Machine-learning estimates, not calculations

Within surrogate HSE06, Al on Hf's site next to a vacancy of Hf in monoclinic HfO2 in P21/c (remark: shallow levels aren't counted) is found to have a (3-/-) level relative to the valence band maximum of 2.05 eV.
A nearest-neighbor B$_{\mathrm{Hf}}$–Mg$_{\mathrm{Hf}}$ pair in ordered Hf$_{0.5}$Zr$_{0.5}$O$_2$ in Pc, monoclinic (ordered alloy) was studied in ML-estimated HSE06 (remark: shallow levels aren't counted), where its (-/0) level relative to the valence band maximum equals 1.27 eV.
Within ML-predicted HSE06, In on Si's site next to Pd on C's site in 4H-SiC in P63mc (remark: shallow levels aren't counted) is found to have a (+/2+) level relative to the valence band maximum of 0.48 eV.
A nearest-neighbor As$_{\mathrm{Al}}$–F$_{\mathrm{O}}$ pair in θ-aluminum oxide was studied in ML-HSE06 (remark: shallow levels aren't counted), where its (-/+) level relative to the valence band maximum equals 4.95 eV.
A nearest-neighbor Be$_{\mathrm{Si}}$–Be$_{\mathrm{Si}}$ pair in alpha-quartz silicon dioxide in P3$_2$21, trigonal was studied in ML-predicted HSE06 (remark: shallow levels aren't counted), where its (0/+) level relative to the valence band maximum equals 0.17 eV.